Surrogate-model predictions

[surrogate r2SCAN+rVV10] LaZn5(10-10) grown on Ge(111) (remark: this method failed a lab check: work of separation): interfacial work of separation = 2.31 J/m²
[surrogate r2SCAN+rVV10] Cr2AlC(0001) grown on InTe(110): interfacial work of separation = 2.57 J/m²
[surrogate r2SCAN+rVV10] Fm-3m Pb(110) on R-3 Mo3Te4(11-20): interfacial work of separation = 0.99 J/m²
[surrogate r2SCAN+rVV10] Cr3C(011) grown on AgTcO4(001) (remark: this method failed a lab check: work of separation): interfacial work of separation = 3.24 J/m²